P-3m1 MgO2H2(0001) on Pnnm FeAs2(010), fit 2 | ML-r²SCAN+rVV10 (remark: this method failed a lab check) | work of separation 0.25 J/m²
TlSiSe3 in bilayer form | ML-r²SCAN+rVV10 (remark: this method failed a lab check) | work of separation 0.280 J/m²
C8H15ClFSbO4 (P-1, No. 2) | ML-HSE06 hybrid DFT | estimated band gap 5.59 eV
Ga2Co2Bi2PdO10 (P-1, No. 2), palladium vacancy (V_Pd) | ML-r²SCAN with HSE06 band edges (remark: further charges may be stable) | donor level (+1/0) above Ev 0.42 eV
monolayer HfSe2 on Au(111) | ML-r²SCAN+rVV10 | unrelaxed interfacial cleavage energy 0.58 J/m²
β-AlGaO3/β-AlIn0.5Ga0.5O3 on β-Al0.75In0.5Ga0.75O3(001) | an ML model of a dielectric-dependent hybrid + SOC (remark: this method failed a lab check) | VBM of β-AlGaO3 relative to β-AlIn0.5Ga0.5O3 -0.05 eV
Zn3Mo2O9 (P2_1/m, No. 11), manganese substituting for zinc (Mn_Zn) | ML-HSE06 hybrid DFT (remark: further charges may be stable) | donor level (+1/0) above Ev 1.93 eV
As2PNO4F12 (P6_3mc, No. 186) | ML-DD-RSH-CAM with spin-orbit coupling | estimated band gap 9.53 eV